# Learned estimates of DFT results (not first-principles results)

YCu2SiB in I4mm
functional: ML-r2SCAN
interband ε2 (5 eV): 8.5

monoclinic In6Ge3TeSe2 in C2/m
functional: ML-r2SCAN+rVV10
interband ε2 (5 eV): 7.54

tetragonal Sb5Al4 in I4/mmm
functional: ML-r2SCAN
interband ε2 (5 eV): 7.28

Ag4Te3Se2 in I41/amd
functional: ML-r2SCAN+rVV10
interband ε2 (5 eV): 6.65

monoclinic AgBi2GeO8 in C2/m
functional: ML-r2SCAN
interband ε2 (5 eV): 2.57

tetragonal Sr2Pd4Ge3Sb in P-4m2
functional: ML-r2SCAN
interband ε2 (5 eV): 6.89

cubic In2Ni5Te12Pd2Au in F-43m
functional: ML-r2SCAN
interband ε2 (5 eV): 6.12

hexagonal Ra3Sr3Zr4Ru3O14 in P-6m2
functional: ML-r2SCAN
interband ε2 (5 eV): 3.21

tetragonal Nb3Rh2Ir in P4/mmm
functional: ML-r2SCAN
interband ε2 (5 eV): 13.9

CsCaPd2 in Pmc21
functional: ML-r2SCAN
interband ε2 (5 eV): 3.11

tetragonal W5Mg4Pt in P4/mmm
functional: ML-r2SCAN
interband ε2 (5 eV): 10.9

tetragonal NbTc2Ni9 in P4/mmm
functional: ML-r2SCAN
interband ε2 (5 eV): 7.15

monoclinic W3NiP4 in Pm
functional: ML-r2SCAN
interband ε2 (5 eV): 13.8

orthorhombic UIn2N2 in Cmmm
functional: ML-r2SCAN
interband ε2 (5 eV): 7.61

orthorhombic BaIn6 in Cmmm
functional: ML-r2SCAN
interband ε2 (5 eV): 2.88

rhombohedral Ni3CuAs6 in R-3m
functional: ML-r2SCAN
interband ε2 (5 eV): 7.50

Y14ZnSn in Amm2
functional: ML-r2SCAN
interband ε2 (5 eV): 4.57

monoclinic LaRhGeSi2 in P2
functional: ML-r2SCAN
interband ε2 (5 eV): 10.2

monoclinic Ca2Pd2In in C2/c
functional: ML-r2SCAN
interband ε2 (5 eV): 4.46

Ba3ScZn3SnAu4 in C2/m
functional: ML-r2SCAN
interband ε2 (5 eV): 5.53

orthorhombic Sc2Pd5Ga in Pbam
functional: ML-r2SCAN
interband ε2 (5 eV): 8.36

orthorhombic Y3PdCu2 in Cmmm
functional: ML-r2SCAN
interband ε2 (5 eV): 8.9

TiFe6Zn5 in C2/m
functional: ML-r2SCAN
interband ε2 (5 eV): 7.15

tetragonal HgGeSb2 in I-42d
functional: ML-r2SCAN
interband ε2 (5 eV): 8.30